Calculated results with some random noise added

m-HfO₂, Fᵢ-La_Hf pair by approximate HSE06 hybrid DFT (remark: F_i can rearrange into a lower defect) → binding energy E_b (positive if bound) for La_Hf⁻¹ + Fᵢ⁻¹ ⇌ (La_Hf-Fᵢ)⁻² 0.52 eV
zinc-blende InP in F4̄3m, Sn_In-S_P pair by approximate HSE06 hybrid DFT → binding energy E_b (positive if bound) for Fermi energy at the valence band edge -0.73 eV
3C-SiC, Va_Si-C_Si pair by approximate HSE06 hybrid DFT (remark: C_Si–v_Si can rearrange into a lower defect; v_Si can rearrange into a lower defect) → binding energy E_b (positive if bound) for C_Si⁰ + Va_Si⁻¹ ⇌ (C_Si-Va_Si)⁻¹ 0.14 eV
Ga2O3 in C2/m, C migration by the interstitial mechanism, β-phase, charge +4 by approximate HSE06 hybrid DFT → migration energy barrier along the [0 1 0] direction 0.72 eV
zinc-blende AlAs in F-43m, Be on Al's site next to a vacancy of Al by approximate HSE06 hybrid DFT (remark: Be_Al–v_Al can rearrange into a lower defect; v_Al can rearrange into a lower defect) → binding energy E_b (positive if bound) for Fermi energy at mid-gap -0.23 eV
cubic Y2O3 in Ia-3, N on O's site next to a vacancy of O by approximate HSE06 hybrid DFT → binding energy E_b (positive if bound) for neutral pair from neutral constituents 2.57 eV
alpha-Al₂O₃, Y_Al-Ge_Al pair by approximate HSE06 hybrid DFT → (+1/-1) level relative to the valence band maximum 5.29 eV
wurtzite GaN in P63mc, Li on Ga's site next to Mg on Ga's site by approximate HSE06 hybrid DFT (remark: the host may rearrange around Li_Ga–Mg_Ga(0)) → binding energy E_b (positive if bound) for Li_Ga⁰ + Mg_Ga⁰ ⇌ (Li_Ga-Mg_Ga)⁰ 1.17 eV